These calculated values have been blurred a little, so none is exact.

The energy of segregation from the bulk for C for Si in the film (site 11, with 4 Ti and 3 Si as neighbours) at a contact of amorphous Ti0.50Si0.50 on Si, wide sample 5, according to approximate r2SCAN (VASP, relaxed), is about -0.97 eV.
Approximate r2SCAN (VASP, relaxed, force limit: 0.01, spin orbit: False) | In for Si in plane 4 (site 1, with 4 Si as neighbours) at a contact of amorphous Ti0.33Si0.67 on Si, sample 2 | energy of segregation from the bulk | -0.08 eV
Note that the approximate r2SCAN (VASP, relaxed, k points: 4, spin orbit: False) energy of segregation from the bulk for the Sb-on-Si defect in atomic layer 5 (site 1, next to 4 Si atoms) of the Si/amorphous Ti0.50Si0.50 junction, sample 14 is -0.3 eV.
Entry for Se for Si in the film (site 13, with 6 Ti and 1 Si as neighbours) at a contact of amorphous Ti0.50Si0.50 on Si, sample 8: approximate r2SCAN (VASP, unrelaxed, cutoff ev: 450, datasets: semicore, k points: 2) energy of segregation from the bulk = -2.15 eV.
